Approximate values from a learned model for real and hypothetical materials (not calculations).

With ML-DFT (r2SCAN), we obtain for a-SiO$_{2}$/(Sn,Zr)O$_{x}$/a-HfO$_{2}$ (Sn:Zr = 50:50 in the interlayer) (remark: a learned potential made the glass; this method failed a lab check; the HfO2 is largely crystalline) a ΔV$_{T}$ of -0.101 V.